Surrogate-model predictions

compound  space group  system  theory  remark  result
monoclinic ZrO2  P21/c  interstitial Co next to interstitial Cr  ML-predicted HSE06 hybrid DFT  shallow levels aren't counted  transition level below conduction band (+2/+1) 1.66 eV
wurtzite gallium nitride  -  Na atom occupying a Ga lattice site neighboring a Zn atom occupying a Ga lattice site  ML-HSE06 hybrid DFT  shallow levels aren't counted  transition level below conduction band (+1/0) 2.87 eV
hexagonal lanthanum oxide  P-3m1  Ba atom occupying a La lattice site neighboring a P atom occupying a La lattice site  ML-predicted HSE06 hybrid DFT  shallow levels aren't counted  transition level below conduction band (+1/-1) 1.4 eV
4H-silicon carbide  -  Ge atom occupying a Si lattice site neighboring interstitial Mn  surrogate HSE06 hybrid DFT  shallow levels aren't counted  transition level below conduction band (+1/0) 1.1 eV
wurtzite aluminum nitride  -  Ge atom occupying an Al lattice site neighboring interstitial Li  ML-predicted HSE06 hybrid DFT  shallow levels aren't counted  transition level below conduction band (+2/0) 1.7 eV
zircon-type hafnium silicate  -  Ge atom occupying a Si lattice site neighboring interstitial Ni  ML-HSE06 hybrid DFT  shallow levels aren't counted  transition level below conduction band (0/-2) 1.55 eV
C  Fd-3m  N on C's site next to interstitial Ni  ML-predicted HSE06 hybrid DFT  shallow levels aren't counted  transition level below conduction band (+2/+1) 4.94 eV